Machine-learning estimates, not calculations

We ran ML-estimated HSE06 on the N-Co pair (N$_\text{C}$–Co$_\text{i}$) in 3C-carborundum and found that its complex binding energy (neutral pair from neutral constituents, energy cost of separating the pair) is -0.25 eV. We ran ML-predicted HSE06 on the N-Y pair (N$_\text{O}$–Y$_\text{Sn}$) in α-tin(II) oxide in No. 129 and found that its complex binding energy (N$_\text{O}$ (q = -1) + Y$_\text{Sn}$ (q = +1) → (N$_\text{O}$–Y$_\text{Sn}$) (q = 0), energy cost of separating the pair) is 0.33 eV.